Calculated results with some random noise added

[approximate r2SCAN] NiSi, substitutional Ti on the Ni sublattice diffusing with a Ni vacancy, orthorhombic (remark: The lowest form has the vacancy as far from the guest as the definition allows, so they may repel, and be kept together only by the definition): long-range migration barrier (along [0 1 0]) = 2.26 eV
[approximate HSE06] WS2 (P63/mmc), Cl interstitial with charge -1, bulk 2H (remark: r2SCAN's barrier changed by -0.32 eV from the smaller supercell to the larger, so it may not be converged in the cell's size): migration barrier (within the (0 0 1) plane) = 1.26 eV
[approximate HSE06] α-Al2O3, Hf on Al's site next to a vacancy of O: location of ε(+2/+1) above the valence band edge = 3.28 eV
[approximate HSE06] cuprite Cu2O, O vacancy beside substitutional N on the O sublattice: thermodynamic 0/-1 level above the valence band = 0.45 eV
[approximate HSE06] monoclinic HfO2, strontium in place of one hafnium atom paired with strontium on the hafnium site (remark: the host may rearrange around Sr_Hf–Sr_Hf(0); the host may rearrange around Sr_Hf(0)): binding energy (positive if they attract) (between neutral defects) = 1.08 eV
[approximate r2SCAN] SiC (P63mc), 0 state of W on interstitial sites, 4H: migration enthalpy (within the (0 0 1) plane) = 2.87 eV
[approximate HSE06] hafnon, HfSiO4, nearest-neighbour configuration of a vacant Hf site and a vacant O site (remark: v_Hf(-4) may not be converged): fixed-charge binding energy for v_Hf(-4) + v_O(+2) → v_Hf–v_O(-2) = 3.64 eV
[approximate HSE06] germanium, nearest-neighbor pair of S at a Ge site and Bi replacing a Ge atom: pair binding energy at total charge -1 = 1.26 eV
[approximate HSE06] monoclinic ZrO2, 1NN complex of C at a site normally held by O with Y occupying one Zr site: complex binding energy for total charge -3 = -0.52 eV
[approximate HSE06] silicon, Ga on Si's site next to Sn on Si's site (remark: Ga_Si–Sn_Si(+1) may not be converged): +1/0 ionization level above the VBM = 0.28 eV
[approximate HSE06] hexagonal La2O3, Al_La substitution paired with a F_O substitution: binding energy (positive if they attract) (Al_La(-1) + F_O(+1) → Al_La–F_O(0)) = 0.73 eV
[approximate HSE06] ZnTe (F-43m), C migration by the interstitial mechanism, zinc-blende, charge 0: migration energy (in all three dimensions) = 0.88 eV
[approximate HSE06] wurtzite ZnO, substitutional In on the Zn site directly beside the O monovacancy: pair binding energy (In_Zn(+1) + v_O(0) → In_Zn–v_O(+1)) = 0.95 eV
[approximate HSE06] HfZrO4 (Pc), C_O substitution paired with strontium on the hafnium site, an ordered alloy: complex binding energy, C_O(-2) + Sr_Hf(-2) → C_O–Sr_Hf(-4) = -2.12 eV
[approximate HSE06] diamond (C), Sn substituting for C directly beside Sn on the C sublattice (remark: Sn_C–Sn_C(0) may not be converged; Sn_C–Sn_C(-2) may not be converged): ε(0/-2) referenced to the valence band edge = 4.82 eV
[approximate HSE06] wurtzite GaN (P63mc), C_Ga-Li_Ga pair: binding energy evaluated at the conduction band's bottom = 1.59 eV